Output of a DFT surrogate

With ML-r²SCAN+rVV10, we obtain for a-P0.47Si0.27Zr0.17Al0.09Ox (remark: a learned potential made the glass) an elastic modulus of 64 GPa.